Estimates for ideal, clean interfaces

## CsCl-type TbMg(110) covered by cubic LaPt₂(100)
estimated r2SCAN+rVV10 results
work of separation: 2.6 J/m²

## B3 BeTe(111)B covered by α-GaGeTe(0001)
estimated r2SCAN+rVV10 results
work of separation: 0.2 J/m²

## R-3m CdCN2(01-12) on I4/mmm Sr2ZnN2(001)
estimated r2SCAN+rVV10 results
work of separation: 0.7 J/m²

## orthorhombic Pd₃S(110) covered by tetragonal CoPt(100)
estimated r2SCAN+rVV10 results
work of separation: 3.8 J/m²